Estimated by a model fitted to DFT

* 4H-silicon carbide, Sc_Si-Mn_i complex: ML-HSE06 (remark: shallow levels aren't counted) (−1/0) thermodynamic transition level above the valence band edge 2.57 eV
* bixbyite indium oxide, Cl_O-Zn_In complex: surrogate HSE06 association energy (positive = bound) for Fermi energy at the conduction band edge 1.1 eV
* yttrium fluoride (YF3) (space group #62), sulfur diffusing interstitially, orthorhombic, net charge 0: ML-predicted HSE06 migration barrier 0.67 eV
* c-boron nitride, copper dopant on a boron site next to the nitrogen vacancy: surrogate HSE06 (remark: shallow levels aren't counted) (−1/0) thermodynamic transition level above the valence band edge 2.5 eV
* beta-silicon nitride (space group #176), C_N-Zn_Si complex: ML-predicted HSE06 (remark: shallow levels aren't counted) (−3/−2) thermodynamic transition level above the valence band edge 3.92 eV
* zincblende indium phosphide, Be_In-Ga_In complex: ML-predicted HSE06 association energy (positive = bound) for neutral pair from neutral constituents -0.06 eV
* ZrSiO4 (space group I41/amd), In on Zr's site next to Li on Si's site: estimated HSE06 association energy (positive = bound) for (In_Zr-Li_Si)⁻¹ from In_Zr⁻¹ + Li_Si⁰ 0.4 eV
* wurtzite gallium nitride, Mo_Ga-Se_N complex: estimated HSE06 association energy (positive = bound) for (Mo_Ga-Se_N)⁺¹ from Mo_Ga⁰ + Se_N⁺¹ 0.41 eV
* carbon (C) (space group #227), O_C-Te_C complex: ML-estimated HSE06 association energy (positive = bound) for (O_C-Te_C)⁰ from O_C⁰ + Te_C⁰ 5.64 eV
* diamond cubic Si (space group Fd-3m), Sb on Si's site next to Se on Si's site: estimated HSE06 (remark: shallow levels aren't counted) (0/+1) thermodynamic transition level above the valence band edge 1.02 eV
* monoclinic hafnium oxide, Na_Hf-Sr_Hf complex: surrogate HSE06 association energy (positive = bound) for (Na_Hf-Sr_Hf)⁰ from Na_Hf⁰ + Sr_Hf⁰ 1.51 eV
* wurtzite zinc oxide (space group #186), Cl_O-P_Zn complex: estimated HSE06 (remark: shallow levels aren't counted) (+2/+4) thermodynamic transition level above the valence band edge 1.16 eV
* α-Al2O3 (space group R-3c), Hf on Al's site next to interstitial Cr: ML-estimated HSE06 (remark: shallow levels aren't counted) (+3/+4) thermodynamic transition level above the valence band edge 1.12 eV
* gallium oxide (Ga2O3) (space group #12), nitrogen diffusing interstitially, β-phase, net charge 0: surrogate r2SCAN migration barrier 1.2 eV
* CuAu-I ordered GaInAs2 (space group #115), S_As-W_Ga complex, an ordered alloy: surrogate HSE06 (remark: shallow levels aren't counted) (0/+2) thermodynamic transition level below the conduction band edge 0.14 eV
* monoclinic ZrO2 (space group P21/c), Ca on Zr's site next to In on Zr's site: estimated HSE06 (remark: shallow levels aren't counted) (−3/−1) thermodynamic transition level above the valence band edge 1.67 eV
* wurtzite AlN (space group P63mc), Cl on N's site next to La on Al's site: surrogate HSE06 association energy (positive = bound) for Fermi energy at the conduction band edge 0.6 eV
* scandium oxide (Sc2O3) (space group #206), migration of the Br_O–Vac_O pair, bixbyite, triply positive: ML-predicted r2SCAN migration barrier 2.07 eV
* HZO (HfZrO4) (space group #7), Ta_Hf-Ta_Zr complex, an ordered alloy: ML-estimated HSE06 (remark: shallow levels aren't counted) (+1/+2) thermodynamic transition level above the valence band edge 4.46 eV
* zincblende gallium arsenide (space group #216), Se_As-Si_Ga complex: surrogate HSE06 association energy (positive = bound) for (Se_As-Si_Ga)⁰ from Se_As⁺¹ + Si_Ga⁺¹ + 2 e⁻ -0.1 eV
* Y3Al5O12 (space group Ia-3d), vanadium migration by the interstitial mechanism, garnet, charge +3: ML-predicted r2SCAN migration barrier 1.17 eV
* magnesium oxide (MgO) (space group #225), Al_Mg-Nb_Mg complex: surrogate HSE06 (remark: shallow levels aren't counted) (+2/+3) thermodynamic transition level above the valence band edge 3.33 eV
* 2H-molybdenum disulfide, Cl_S-K_i complex: surrogate HSE06 association energy (positive = bound) for Fermi energy at mid-gap -0.2 eV
* zinc telluride (ZnTe) (space group #216), boron diffusing interstitially, zinc-blende, triply positive: ML-estimated r2SCAN migration barrier 0.89 eV
* zincblende gallium phosphide, La_Ga-Sr_Ga complex: surrogate HSE06 association energy (positive = bound) for (La_Ga-Sr_Ga)⁻¹ from La_Ga⁰ + Sr_Ga⁻¹ 0.02 eV
* low quartz (silica), Fe_Si-Sb_Si complex: estimated HSE06 association energy (positive = bound) for neutral pair from neutral constituents 3.8 eV
* 2H-tungsten disulfide (space group #194), Ca_W-Y_W complex: ML-estimated HSE06 association energy (positive = bound) for Fermi energy at the conduction band edge -1.4 eV
* tin monoxide (SnO) (space group #129), carbon diffusing interstitially, tetragonal, doubly positive: ML-predicted HSE06 migration barrier 1.16 eV
* zinc-blende GaSb (space group F-43m), Be on Ga's site next to F on Sb's site: ML-predicted HSE06 (remark: shallow levels aren't counted) (−1/+1) thermodynamic transition level above the valence band edge 0.46 eV
* hafnon (hafnium silicate), P_O-Sn_Hf complex: ML-HSE06 association energy (positive = bound) for (P_O-Sn_Hf)⁻³ from P_O⁻¹ + Sn_Hf⁻² -0.06 eV